Estimated by a model fitted to DFT

According to surrogate HSE06, the (Cl_N–V_B) defect complex in hexagonal BN has a binding energy (positive if they attract) (Fermi level at the conduction band's bottom) of 4.85 eV.
At the ML-estimated HSE06 level, the (Be_Ga–Mo_Ga) defect complex in β-Ga₂O₃ shows a binding energy (positive if they attract) (Fermi level at the conduction band's bottom) of 0.09 eV.
At the ML-predicted HSE06 level, interstitial F next to interstitial O in alpha-quartz SiO2 [P3221] shows a binding energy (positive if they attract) (between neutral defects) of 1.91 eV.
According to estimated HSE06, the (Cuᵢ–Niᵢ) defect complex in wurtzite ZnO [P6₃mc, #186] has a binding energy (positive if they attract) (between neutral defects) of 0.26 eV.
At the ML-HSE06 level, the (W_Hf–V_Hf) defect complex in hafnium oxide HfO₂ [Pca2₁, #29] shows a binding energy (positive if they attract) (between neutral defects) of 4.12 eV.
At the surrogate HSE06 level, the (W_Ca–Fᵢ) defect complex in fluorite CaF₂ shows a binding energy (positive if they attract) (W_Ca(+2) + F_i(0) → W_Ca–F_i(+2)) of 0.02 eV.
At the estimated HSE06 level, the (Ge_Zr–Sn_Zr) defect complex in monoclinic ZrO₂ [P2₁/c, #14] shows a binding energy (positive if they attract) (between neutral defects) of 0.22 eV.
According to ML-HSE06, a defect pair of a Cu vacancy and Cu-site B in cuprous oxide [Pn-3m, No. 224] has a binding energy (positive if they attract) (B_Cu(0) + v_Cu(-1) → B_Cu–v_Cu(-1)) of 0.26 eV.
According to ML-predicted HSE06, the (Zn_Hf–Clᵢ) defect complex in hafnon (HfSiO₄) has a binding energy (positive if they attract) (Zn_Hf(0) + Cl_i(+2) → Zn_Hf–Cl_i(+2)) of 1.72 eV.
At the estimated HSE06 level, the (N_C–Ni_C) defect complex in cubic diamond (C) shows a binding energy (positive if they attract) (N_C(+1) + Ni_C(0) → N_C–Ni_C(+1)) of 2.09 eV.
At the estimated HSE06 level, the (As_Al–W_Al) defect complex in zinc-blende AlAs [F4̄3m, #216] shows a binding energy (positive if they attract) (As_Al(0) + W_Al(+1) → As_Al–W_Al(+1)) of 0.45 eV.
At the ML-HSE06 level, Ge on Sc's site next to Sc on O's site in cubic Sc2O3 [Ia-3] shows a binding energy (positive if they attract) (Ge_Sc(+1) + Sc_O(+1) → Ge_Sc–Sc_O(+2)) of 2.43 eV.
At the ML-HSE06 level, the (Na_In–V_O) defect complex in bixbyite In₂O₃ [Ia3̄, #206] shows a binding energy (positive if they attract) (Na_In(-1) + v_O(+2) → Na_In–v_O(+1)) of 1.51 eV.
At the estimated HSE06 level, In on Mg's site next to Se on O's site in MgO [Fm-3m] shows a binding energy (positive if they attract) (In_Mg(+1) + Se_O(+2) → In_Mg–Se_O(+3)) of -0.95 eV.
At the estimated HSE06 level, Fe on Ga's site next to interstitial Ga in wurtzite GaN [P63mc] shows a binding energy (positive if they attract) (between neutral defects) of 2.39 eV.
According to ML-HSE06, the (B_C–Nᵢ) defect complex in 4H-SiC has a binding energy (positive if they attract) (Fermi level at mid-gap) of 1.24 eV.